Values estimated by a neural network for possibly hypothetical materials.

tetragonal Ni$_{2}$CoHf$_{3}$ (space group P4/mmm) by ML-r²SCAN => bulk-to-shear modulus ratio 2.65
Mn2WC (space group Pmmn) by ML-r²SCAN => average interband dielectric loss factor ε″ over the 800–2500 nm band 38.8
triclinic Si$_{16}$H$_{30}$Al$_{2}$Sb$_{2}$O$_{2}$ (space group P-1) by ML-r2SCAN+rVV10 shifted to the HSE06 gap => index of refraction n for 589 nm light 2.25
orthorhombic PtRhBeMo (space group Pmmm) by ML-r²SCAN => intensity reflection coefficient at 450 nm 61.9 %
CsAgRuCl6 (space group R3) by ML-r2SCAN+rVV10 shifted to the HSE06 gap => n$_{o}$(589 nm) 2.13
tetragonal Sn$_{2}$PdNiLa (space group P4/nmm) by ML-r²SCAN => ε$_{1}$ at 633 nm -2.8
hexagonal Zr$_{2}$Ga$_{3}$AgLa$_{3}$ (space group P-62m) by ML-r²SCAN => ε$_{2}$ at 5 eV excluding the intraband (Drude) term 7.18
orthorhombic Fr$_{2}$CsGe$_{2}$Cl$_{7}$ (space group Imm2) by ML-r2SCAN+rVV10 => estimated minimum vertical gap between the valence and conduction bands 1.86 eV
orthorhombic La$_{3}$Fe$_{2}$N$_{6}$ (space group Pmma) by ML-r²SCAN => longitudinal sound velocity v$_{L}$ 5.93 km/s
tetragonal Si$_{5}$O$_{6}$ (space group P-4m2) by ML-r2SCAN+U and HSE06 => magnitude of the hydrostatic piezoelectric coefficient d$_{h}$ 0.40 pC/N
tetragonal Zr$_{2}$Th (space group I4$_{1}$/amd) by ML-r²SCAN => density 8.66 g/cm3
trigonal AuPt$_{2}$ (space group P-3m1) by ML-r²SCAN => D(E$_{F}$) with spin-orbit interaction 1.10 per eV per atom
cubic Au$_{2}$Ir$_{6}$Ga$_{3}$Sr$_{5}$ (space group F-43m) by ML-r²SCAN => imaginary part of the relative permittivity at 633 nm 18.2
monoclinic C$_{8}$H$_{20}$AuClN$_{4}$S$_{2}$ (space group C2/c) by ML-r2SCAN+rVV10 => E$_{CB2}$ − E$_{CB1}$ 0.01 eV
orthorhombic Ag$_{3}$Ir (space group Cmmm) by ML-r²SCAN => imaginary part of the relative permittivity at 633 nm 19.0
tetragonal Cs$_{8}$TeSe$_{3}$ (space group I4/mmm) by ML-HSE06 => electronic polarizability α$_{e}$ 68 Å³ per formula unit
orthorhombic AuTa$_{3}$ (space group Cmmm) by ML-r²SCAN => lowest bare plasma energy over all polarisations 4.62 eV
orthorhombic Al$_{3}$Co$_{2}$Sr (space group Cmcm) by ML-r²SCAN => ε$_{2}$ at 1 eV excluding the intraband (Drude) term 32.5
Sc2Al (space group P63/mmc) by ML-r²SCAN => solar absorptance of an opaque sample 47.8 %
rhombohedral Rb$_{4}$Cs$_{2}$Ge$_{3}$F$_{18}$ (space group R3m), 300 K by ML-r²SCAN => median MFP of heat-carrying phonons 5.6 nm
monoclinic NbAlCa$_{2}$O$_{6}$ (space group C2/m) by ML-r²SCAN => average LO phonon energy 82.3 meV
tetragonal TiGeBi (space group P4/nmm) by ML-r²SCAN => reflectance dip wavelength 597 nm
tetragonal IrAg$_{2}$Cr (space group I-4m2) by ML-r²SCAN => ε$_{2}$ at 0.5 eV excluding the intraband (Drude) term 59
tetragonal CdPt$_{5}$As (space group P4/mmm) by ML-r²SCAN => C66 113.2 GPa
monoclinic Ca$_{3}$K$_{2}$Si$_{3}$O$_{10}$ (space group C2/c) by ML-r2SCAN with spin–orbit coupling => conduction-band spin-splitting coefficient α 0.0000 eV Å
orthorhombic Ni$_{2}$ZnAl$_{3}$Mn$_{4}$Ge$_{2}$ (space group Imm2) by ML-r²SCAN => saturation magnetization 0.003 T
cubic Pt(110)/orthorhombic Ni$_{3}$B(011) junction by ML-r2SCAN+rVV10 => work function difference (Pt minus Ni$_{3}$B) 0.63 eV
monoclinic MnCr$_{3}$B$_{8}$ (space group Pm) by ML-r²SCAN => tensile modulus 561 GPa
cubic dipraseodymium trioxide (Pr$_{2}$O$_{3}$) (space group Ia-3) by ML-r²SCAN => integrated molar absorption coefficient of the strongest IR band 1759 km/mol
rhombohedral Ca$_{2}$NI (space group R-3m), 300 K by ML-r2SCAN+rVV10 => anharmonic linewidth/frequency (heat-capacity-weighted, %) 2.38
monoclinic Sn$_{4}$Tc$_{3}$Mn$_{2}$TiTh$_{2}$O$_{18}$ (space group P2$_{1}$/m) by ML-r2SCAN+U => θ$_{CW}$ -315 K
tetragonal Pd$_{14}$MnSc (space group P4/mmm) by ML-r²SCAN => C12 143 GPa